Estimates for ideal, clean interfaces

We ran ML-predicted r²SCAN+rVV10 on Sc(0001) on MgSiN2(100) (β-NaFeO2 structure) (remark: this method failed its lab check) and found that its work of separation is 2.81 J/m^2.
We ran ML-predicted r²SCAN+rVV10 on Im-3m Ta(110)/P6/mmm HfB2(10-11) and found that its work of separation is 4.5 J/m^2.